Predictions of a model fitted to DFT for possibly hypothetical materials (not calculations):

ML-r²SCAN, quasi-harmonic to first order predicts that Pd3Ir13 (Amm2) has a r²SCAN orientation-averaged coefficient of linear thermal expansion at 300 K of 7 ppm/°C. ML-r²SCAN predicts that the (1 0 0) facet of RbCuGeSe3 (P222_1) has an ionization potential of 4.1 eV.